{"compound": "Si2 Ta1 Y2 (201) surface", "space_group": "P4/mbm", "method": "an ML model of the study of adsorption in HSE06+D4 (starting from r2SCAN's structures)", "adsorption energy E_ads of OH calculated using HSE06 with the D4 dispersion correction [eV]": -2.54}
{"compound": "Ba2 S4 Zr1 (001) surface", "space_group": "P42/ncm", "method": "ML-r²SCAN", "ΔE_CO* (r2SCAN) [eV]": -0.45}
{"compound": "Mg2 Pt2 Sm1 (001) surface", "space_group": "Immm", "method": "ML-r²SCAN", "r²SCAN adsorption energy of N [eV]": -0.22}
{"compound": "Cr1 Pt6 Zr1 (001) surface", "space_group": "P4/mmm", "method": "ML-RPBE", "ΔE_O (RPBE) [eV]": 0.52}